# Surrogate-model predictions (not first-principles results)

With ML-DFT (r2SCAN), we obtain for amorphous Co41Fe43B16 (remark: a learned potential made the glass) a density of 7.9 g/cc. With ML-r²SCAN+rVV10, we obtain for amorphous In36Sn28Ge18Zr18 oxide (remark: a learned potential made the glass) a density of 6.1 g/cc. Calculations on amorphous Ti48Si44Nb8 oxide with ML-r²SCAN+rVV10 (remark: a learned potential made the glass) yield a density of 3.1 g/cc. Calculations on amorphous Bi59La27Al14 oxide with ML-r²SCAN+rVV10 (remark: a learned potential made the glass) yield a density of 7.2 g/cc. Calculations on amorphous Bi74Zn12Al8Ga6 oxide with ML-r²SCAN+rVV10 (remark: a learned potential made the glass) yield a density of 7.8 g/cc. With ML-r²SCAN+rVV10, we obtain for amorphous Si65La29Ca6 oxynitride with 49% N (remark: a learned potential made the glass) a density of 4.1 g/cc. Calculations on amorphous silicon magnesium boron oxide (Si0.52Mg0.41B0.07O1.555) with ML-r²SCAN+rVV10 (remark: a learned potential made the glass) yield a density of 2.6 g/cc. Calculations on amorphous S-Ge-In (28 at.% Ge and 8 at.% In, balance S) with ML-r²SCAN+rVV10 (remark: a learned potential made the glass) yield a density of 3.1 g/cc.